# Output of a DFT surrogate for real and hypothetical materials (not simulated directly)

1. interface between BeCu and AlGaN2(0001): ML-r2SCAN with HSE06 band edges (remark: this method failed a lab check) electron barrier 1.21 eV